Estimates, from a fitted model

# ML-estimated formation energy [eV/atom]; ML-estimated mean atomic volume [Å³/atom]
PaNi3: -0.42 14.4
PuGe: -0.74 23
Np2CoSi2B4: -0.58 12.6
Tm2U3W3O21: -2.9 14.2
HfU2: -0.08 22
Rb2PoI6: -0.9 44
PuS3Sr: -2.1 25
ThPS4: -1.4 24
U3Co: -0.11 18.9
UCu3 (Pm-3m): -0.01 15.6
U2SnSe5: -1.3 25
UFeS4: -1.1 20
U4Ga20Cu11: -0.28 16.0
UTe2O6: -2.0 15.5
ThSi2H2O7: -2.9 11.9
Li2U: 0.10 22